Sr₈Cu₇ in P2₁3 by ML-r²SCAN → spin polarization of the density of states at the Fermi level 1 %
SnCrSe₃ in P6₃/mmc by ML-r²SCAN → spin polarization of the density of states at the Fermi level 26 %